Estimates for ideal, clean interfaces

film of ZrO₂ (110) [Fm3̄m] on GaSe (0001) [P6̄m2] by ML-estimated r2SCAN+rVV10 => work of separation 0.47 J/m²
film of Al (100) [Fm3̄m] on Sr₄As₂O (101) [I4/mmm] by ML-estimated r2SCAN+rVV10 (remark: this method failed a lab check: work of separation) => work of separation 0.96 J/m²
film of Cu₂SnTe₃ (010) [Imm2] on TaN (100) [Fm3̄m] by ML-estimated r2SCAN+rVV10 => work of separation 0.96 J/m²
film of Ti₅Te₄ (110) [I4/m] on Cu₂CdSnTe₄ (101) [I4̄2m] by ML-estimated r2SCAN+rVV10 (remark: this method failed a lab check: work of separation) => work of separation 0.83 J/m²
film of SmRh (100) [Pm3̄m] on BaSe (100) [Fm3̄m] by ML-estimated r2SCAN+rVV10 (remark: this method failed a lab check: work of separation) => work of separation 1.21 J/m²
film of Nb₃Pt (110) [Pm3̄n] on FeAs₂ (010) [Pnnm] by ML-estimated r2SCAN+rVV10 (remark: this method failed a lab check: work of separation) => work of separation 3 J/m²
Fm-3m Co(100) on R-3c InF3(11-20) by ML-estimated r2SCAN+rVV10 (remark: this method failed a lab check: work of separation) => work of separation 1.29 J/m²
film of LaNi₂ (111) [Fd3̄m] on Hf₅Si₃ (0001) [P6₃/mcm] by ML-estimated r2SCAN+rVV10 => work of separation 3.27 J/m²
P6222 CrSi2(10-10) on Pm-3m Na3OCl(110) by ML-estimated r2SCAN+rVV10 => work of separation 2.17 J/m²
film of SrPd₂ (100) [Fd3̄m] on CaO (100) [Fm3̄m] by ML-estimated r2SCAN+rVV10 (remark: this method failed a lab check: work of separation) => work of separation 0.85 J/m²
Fd-3m YIr2(111) on Pm-3m SrTiO3(100) by ML-estimated r2SCAN+rVV10 (remark: this method failed a lab check: work of separation) => work of separation 2.25 J/m²
Im-3m W(110) on P63/mmc TaS2(0001) by ML-estimated r2SCAN+rVV10 => work of separation 2.22 J/m²
film of TiC (100) [Fm3̄m] on YSi₂ (101̄0) [P6/mmm] by ML-estimated r2SCAN+rVV10 => work of separation 1.9 J/m²
film of Tl (101̄0) [P6₃/mmc] on InTe (111) [Fm3̄m] by ML-estimated r2SCAN+rVV10 => work of separation 0.71 J/m²
R-3c AlF3(01-12) on P212121 Ag2GeO3(010) by ML-estimated r2SCAN+rVV10 => work of separation 1.02 J/m²
Ibam SiSe2(100) on Pna21 BeSiN2(100) by ML-estimated r2SCAN+rVV10 => work of separation 0.43 J/m²
film of V (110) [Im3̄m] on TlErS₂ (0001) [R3̄m] by ML-estimated r2SCAN+rVV10 (remark: this method failed a lab check: work of separation) => work of separation 0.95 J/m²
Cmcm ZrSi2(001) on Fm-3m Ac(100) by ML-estimated r2SCAN+rVV10 => work of separation 2.05 J/m²
film of Nb₃B₄ (001) [Immm] on CuGaS₂ (101) [I4̄2d] by ML-estimated r2SCAN+rVV10 (remark: this method failed a lab check: work of separation) => work of separation 2.38 J/m²
film of PtTe (0001) [R3̄m] on KBr (100) [Fm3̄m] by ML-estimated r2SCAN+rVV10 (remark: this method failed a lab check: work of separation) => work of separation 0.28 J/m²
film of WC (101̄0) [P6̄m2] on BaS (100) [Fm3̄m] by ML-estimated r2SCAN+rVV10 (remark: this method failed a lab check: work of separation) => work of separation 0.87 J/m²
film of AgLaOS (001) [P4/nmm] on Ga₂AsP (100) [P4̄m2] [zincblende (110)] by ML-estimated r2SCAN+rVV10 => work of separation 1.03 J/m²
film of PtAl (110) [P2₁3] on ZnS (110) [F4̄3m] by ML-estimated r2SCAN+rVV10 (remark: this method failed a lab check: work of separation) => work of separation 1.33 J/m²
film of Ti₃AlC (110) [Pm3̄m] on LaYO₃ (001) [Pnma] by ML-estimated r2SCAN+rVV10 (remark: this method failed a lab check: work of separation) => work of separation 2.36 J/m²
P212121 BeO2H2(011) on R-3m RbNdS2(10-14) by ML-estimated r2SCAN+rVV10 => work of separation 0.62 J/m²
film of Nb₂C (100) [Pnma] on MoSe₂ (0001) [P6₃/mmc] by ML-estimated r2SCAN+rVV10 (remark: this method failed a lab check: work of separation) => work of separation 1.47 J/m²
film of TmIn₃ (100) [Pm3̄m] on CoSi (111) [P2₁3] by ML-estimated r2SCAN+rVV10 => work of separation 3.08 J/m²
film of HgF₂ (110) [Fm3̄m] on BaO₂ (001) [I4/mmm] by ML-estimated r2SCAN+rVV10 => work of separation 0.98 J/m²
R3c BiFeO3(11-20) on I41/amd TiO2(112) by ML-estimated r2SCAN+rVV10 => work of separation 1.14 J/m²
film of TiB₂ (101̄2) [P6/mmm] on ZrO₂ (110) [Fm3̄m] by ML-estimated r2SCAN+rVV10 (remark: this method failed a lab check: work of separation) => work of separation 2.33 J/m²
P-6m2 NbN(10-12) on Cmcm ScGe(111) by ML-estimated r2SCAN+rVV10 => work of separation 2.93 J/m²
film of V₅Si₃ (100) [I4/mcm] on AgBr (100) [Fm3̄m] by ML-estimated r2SCAN+rVV10 (remark: this method failed a lab check: work of separation) => work of separation 1.92 J/m²